crystal; symmetry; system; functional; remark; result
Pd15Si4; I-43d; -; ML-r2SCAN; without LO-TO splitting; highest phonon wavenumber at q = 0 (without LO–TO splitting) 352 cm^-1
In0.75Al0.25As0.5P0.5/In0.4375Ga0.5625As on In0.25Ga0.75As(110); -; -; ML-HSE06+SOC; this method failed a lab check; CBM of In0.4375Ga0.5625As relative to In0.75Al0.25As0.5P0.5 -0.35 eV
CoTi/SiO2; -; -; ML-r2SCAN; "a learned potential made the glass; this method failed a lab check"; effective workfunction Φ_eff 3.73 eV
junitoite (CaZn2Si2O7·H2O); -; neutral vacancy on the zinc sublattice, Zn-rich growth conditions; ML-r2SCAN; -; formation enthalpy 6.73 eV